Within ML-DFT-r2SCAN, the O-terminated diamond(100)/YCu5 interface is found to have an interfacial energy of -4.24 J m⁻².
CaO2Zn (C2/m, #12) was studied in ML-DFT-r2SCAN, where its isotopically pure average lattice thermal conductivity at 300 K (r2SCAN, BTE) equals 7.1 W/mK.
CaTe6Zn5 (C2/m, #12) was studied in ML-r²SCAN+rVV10, where its hole effective mass mp* equals 0.50 m_e.
PtCoO2(01-12) on top of Na2Se(111) was studied in ML-r²SCAN+rVV10 with HSE06 band edges (remark: this method failed a lab check), where its Schottky barrier height for electrons equals 1.60 eV.
Within ML-HSE06 with spin–orbit coupling, Al0.125Ga0.875As0.625P0.375/GaP0.875Sb0.125 on AlSb(110) (remark: this method failed a lab check) is found to have a conduction band offset ΔEc (positive if lower in Al0.125Ga0.875As0.625P0.375) of 0.02 eV.
Within ML-DFT-r2SCAN, Nb2Rh4Zn3 (C2/m, #12) is found to have an estimated energy band gap of 0.00 eV.
Within ML-DFT-HSE06, O5Sr2Y2 (20-1) (C2/m, #12) (from the bulk band edges) is found to have an ionization energy of 5.62 eV.
Within ML-r²SCAN with hybrid band edges, amorphous Ba2In2O5 in contact with InGaAs2 (remark: a learned potential made the glass; this method failed a lab check) is found to have a conduction band offset (Ba2In2O5 relative to InGaAs2) of 0.94 eV.
the H-terminated diamond(111)/ErAs interface was studied in ML-r²SCAN with HSE06 band edges (remark: this method failed a lab check; 4f levels left out), where its Schottky barrier height for electrons equals 3.90 eV.
Within ML-DFT-HSE06, an O dopant on a N site in N3NbSr2 (C2/c, #15) (remark: further charges may be stable) is found to have a (0/-) thermodynamic transition level above the valence band edge of 3.04 eV.
Within ML-r²SCAN+rVV10, P4/mmm MnIr(110) on I41/a CaWO4(001) (remark: this method failed a lab check) is found to have a work of interfacial separation of 1.14 J m⁻².
Within ML-DFT-r2SCAN, amorphous Ge26Sb57Se17 (remark: a learned potential made the glass) is found to have an εs of 35.4.